Surrogate-model predictions

1. rhombohedral Ni3C(01-12) on rhombohedral Bi(01-12): ML-r²SCAN+rVV10 separation work 2.44 J/m^2
2. ilmenite-type CaSnO3(01-12) on tetragonal HfO2(101): ML-r²SCAN+rVV10 separation work 1.69 J/m^2